{"compound": "Sr₂₄.₁Ga₁₄.₄Ge₅.₃O₅₆.₂ glass", "method": "ML-r²SCAN", "remark": "a learned potential made the glass", "static k value": 12}
{"compound": "Hf₃BO₂(0 1 1) slab", "space_group": "Immm, no. 71", "method": "ML-r²SCAN", "workfunction [eV]": 3.2}
{"compound": "Y₂SiO₅", "space_group": "C2/c, no. 15", "system": "substitutional N on the O site (N_{O})", "method": "an ML model of the study of a defect (r2SCAN, against HSE06's band edges)", "remark": "further charges may be stable", "mid-gap defect formation energy in the most favourable chemical-potential limit [eV]": 1.6}
{"compound": "Ba2NiPd3Sn4", "space_group": "P-4m2", "method": "ML-r²SCAN", "E_f [eV atom⁻¹]": -0.6}
{"compound": "TlNa₃Cl₆", "space_group": "C2, no. 5", "system": "Tl self-interstitial (Tlᵢ)", "method": "ML-r2SCAN+rVV10 with HSE06 band edges", "remark": "further charges may be stable", "(+/0) defect level above the top of the valence band [eV]": 3.1}
{"compound": "cubic perovskite KTaO₃(110) grown on tetragonal BaWO₄(001)", "method": "ML-r2SCAN+rVV10", "remark": "this method failed a lab check", "separation work [J/m2]": 1.1}
{"compound": "BaCaB2O5", "space_group": "P21/c", "method": "ML-r²SCAN", "conduction-band effective mass [m_e]": 0.6}
{"compound": "InCuZn₂(1 1 0) slab", "space_group": "P4/mmm, no. 123", "method": "ML-r²SCAN", "workfunction [eV]": 4.3}